Estimates for ideal, clean interfaces

P4/nmm ZrSiS(001) on Pca21 HfO2(100)
functional: surrogate r2SCAN+rVV10
remark: this method failed a lab check: work of separation
work of separation: 1.7 J/m2

cubic IrP3 (100)/tetragonal Ba2CaWO6 (110) junction
functional: surrogate r2SCAN+rVV10
work of separation: 1.3 J/m2

hexagonal TaB2 (10-11)/cubic BaZrO3 (100) junction
functional: surrogate r2SCAN+rVV10
remark: this method failed a lab check: work of separation
work of separation: 1.4 J/m2

hexagonal Ti2GaN (10-10)/cubic InSb (110) junction
functional: surrogate r2SCAN+rVV10
remark: this method failed a lab check: work of separation
work of separation: 1.1 J/m2

tetragonal TaO2 (101)/rhombohedral Sr3V2O8 (0001) junction
functional: surrogate r2SCAN+rVV10
remark: this method failed a lab check: work of separation
work of separation: 1.5 J/m2

cubic ZrRu (110)/cubic NiSi2 (111) junction
functional: surrogate r2SCAN+rVV10
work of separation: 3.8 J/m2

cubic ZnSe2 (100)/orthorhombic Ba2PdF6 (100) junction
functional: surrogate r2SCAN+rVV10
work of separation: 0.8 J/m2

Im-3m W(111) on Fm-3m Cu(100)
functional: surrogate r2SCAN+rVV10
work of separation: 3.8 J/m2